Estimates, from a fitted model

For each compound: ML-estimated formation enthalpy [eV/atom]; ML-estimated Debye θ [K]; ML-estimated thermal conductivity [W/mK]; ML-estimated Young modulus [GPa]
KZn4As3 -0.37 230 1.66 48
Rb$_3$V$_2$ZnI$_3$O$_{15}$ -1.5 250 0.93 45
monoclinic K$_2$ZnV$_2$O$_7$ (space group C2/c) -2.3 310 1.70 41
Ta$_{0.94}$Nb$_{0.06}$O$_{1.02}$ -1.9 400 10.1 320
Li$_6$H$_9$N$_5$ -0.50 560 4.11 50
Cs5TiBi2Br6Cl9 -1.7 130 0.281 18
CsBe$_3$BI$_4$Cl$_6$ -1.3 140 0.74 16
Na$_3$GaF$_6$ (sodium hexafluorogallate) -3.1 410 2.99 63